Compound	Space group	System	Method	Remark	Result
La7PdTa7MoO32	P1	-	ML-r2SCAN meta-GGA	without LO-TO splitting	highest-frequency Γ mode without LO–TO splitting 857 cm-1
CrHf4O11	P-1	-	ML-r2SCAN+rVV10	-	predicted electronic band gap 1.57 eV
Mn10Sn3Zn3	Cm	(010) surface	ML-r2SCAN meta-GGA	-	surface formation energy 1.12 J m⁻²
β-Al1.5In0.5O3/β-Al1.25In0.25Ga0.5O3 on β-Al0.25Ga1.75O3(010)	-	-	an ML model of a dielectric-dependent hybrid with spin–orbit coupling	this method failed a lab check	conduction band offset ΔE_c (positive if lower in β-Al1.5In0.5O3) -0.05 eV
a-SiO2/(V,Y)O_x/a-HfO2 (interlayer with V:Y = 50:50 and 3.6×10¹⁴ cations cm⁻²)	-	-	ML-r2SCAN meta-GGA	a learned potential made the glass; this method failed a lab check; the HfO2 is largely crystalline	Vth change -0.237 V
GeSeS	Cmmm	F on the S site	ML-r2SCAN+rVV10 with HSE06 band edges	further charges may be stable	charge-state transition level (+1/0) referenced to the VBM 0.91 eV
Zr3Mn2In	P4/mmm	-	ML-r2SCAN meta-GGA	-	incompressibility 90 GPa
ScCr2Zn	P4mm	-	ML-r2SCAN meta-GGA	without LO-TO splitting	highest-frequency Γ mode without LO–TO splitting 273 cm-1